{"compound": "ordered InSb₀.₂₅P₀.₇₅", "space_group": "Amm2, orthorhombic", "system": "H in an interstitial position", "method": "ML-DD-RSH-CAM", "remark": "further charges may be stable", "(0/+) CTL above the VBM [eV]": 0.61}
{"compound": "Sr₂MgBiSb", "space_group": "Cmc2₁, orthorhombic", "system": "Br at the Bi position", "method": "ML-r2SCAN+rVV10 with HSE06 band edges", "remark": "further charges may be stable", "(0/+) CTL above the VBM [eV]": 1.09}
{"compound": "Mg₃TeO₆", "space_group": "R3̄, rhombohedral", "system": "H in an interstitial position", "method": "ML-DFT-HSE06", "remark": "further charges may be stable", "(0/+) CTL above the VBM [eV]": 4.22}
{"compound": "double perovskite Ba₂InSbO₆", "system": "N at the O position", "method": "ML-DFT-HSE06", "remark": "further charges may be stable", "(0/+) CTL above the VBM [eV]": 1.25}
{"compound": "Rb₂CuAs", "space_group": "Cmcm, orthorhombic", "system": "Mo at the As position", "method": "ML-DFT-HSE06", "remark": "further charges may be stable", "(0/+) CTL above the VBM [eV]": 0.46}
{"compound": "CdS", "space_group": "F-43m", "system": "P on S's site", "method": "ML-DD-RSH-CAM", "remark": "further charges may be stable", "(0/+) CTL above the VBM [eV]": 0.95}
{"compound": "Ac₃ZnAlS₇", "space_group": "P6₃, hexagonal", "system": "Ac antisite on the Zn site", "method": "ML-DFT-HSE06", "remark": "further charges may be stable", "(0/+) CTL above the VBM [eV]": 2.83}
{"compound": "InN", "space_group": "F-43m", "system": "N vacancy", "method": "ML-DFT-HSE06", "remark": "further charges may be stable", "(0/+) CTL above the VBM [eV]": 0.49}